Machine-learning estimates, not calculations

{"formula": "3C-SiC", "sg": "F4̄3m", "case": "Be_C–Clᵢ complex", "xc": "ML-predicted HSE06", "binding energy (positive if they attract) (Fermi level at the conduction band's bottom) [eV]": 2.04}
{"formula": "cubic O3 Sc2", "sg": "Ia3̄", "case": "Zrᵢ migration, bixbyite, q = +4", "xc": "ML-HSE06", "migration barrier [eV]": 2.29}
{"formula": "monoclinic Ga₂O₃", "case": "Se_O–Kᵢ complex", "xc": "ML-HSE06", "binding energy (positive if they attract) (Se_O(+2) + K_i(+1) → Se_O–K_i(+3)) [eV]": -0.51}
{"formula": "wurtzite ZnO", "case": "Si_O–Zr_Zn complex", "xc": "estimated HSE06", "binding energy (positive if they attract) (Si_O(+2) + Zr_Zn(+2) → Si_O–Zr_Zn(+4)) [eV]": -1.2}
{"formula": "monoclinic HfO2", "sg": "P21/c", "case": "La on Hf's site next to interstitial K", "xc": "surrogate HSE06", "binding energy (positive if they attract) (La_Hf(-1) + K_i(+1) → La_Hf–K_i(0)) [eV]": 0.39}
{"formula": "zinc-blende GaAs", "case": "As_Ga–Kᵢ complex", "xc": "estimated HSE06", "binding energy (positive if they attract) (As_Ga(+1) + K_i(+1) → As_Ga–K_i(+2)) [eV]": -0.23}
{"formula": "In2O3", "sg": "Ia-3", "case": "Sb migration by the vacancy mechanism, bixbyite, on In's site, paired with a vacancy of In, charge -3", "xc": "estimated HSE06", "migration barrier [eV]": 2.42}
{"formula": "diamond cubic Si", "sg": "Fd-3m", "case": "interstitial Na next to interstitial vanadium (V, which isn't a vacancy)", "xc": "ML-HSE06", "remark": "shallow levels aren't counted", "transition level above valence band (+1/0) [eV]": 0.92}
{"formula": "cubic Se1 Zn1", "sg": "F4̄3m", "case": "vacancy-mediated tantalum diffusion on the zinc sublattice, zinc-blende, q = 0", "xc": "surrogate HSE06", "migration barrier [eV]": 1.7}
{"formula": "wurtzite GaN", "case": "Be_Ga–Gaᵢ complex", "xc": "ML-HSE06", "binding energy (positive if they attract) (Fermi level at the valence band's top) [eV]": 3.78}
{"formula": "α-quartz SiO₂", "case": "C_O–Nb_Si complex", "xc": "ML-estimated HSE06", "binding energy (positive if they attract) (C_O(0) + Nb_Si(+1) → C_O–Nb_Si(+1)) [eV]": 0.54}
{"formula": "cubic Ca1 F2", "sg": "Fm3̄m", "case": "N_F–N_F complex", "xc": "ML-HSE06", "binding energy (positive if they attract) (between neutral defects) [eV]": 3.36}